# Machine-learning estimates for possibly hypothetical materials (not simulated directly)

SrWN3 (P21/c), (110) surface by ML-r²SCAN+rVV10 → surface energy σ 1.1 J m-2
BaLaAl4 (F-43m), (110) surface by ML-DFT-r2SCAN → surface energy σ 0.9 J m-2
tetragonal Nb1 Sn1 Zr1 (I4/mmm, #139), (1 1 4) facet by ML-DFT-r2SCAN → surface energy σ 1.8 J m-2
cubic La1 O6 Rb1 Ti2 (Pm-3m, #221), (3 1 0) facet by ML-DFT-r2SCAN → surface energy σ 1.0 J m-2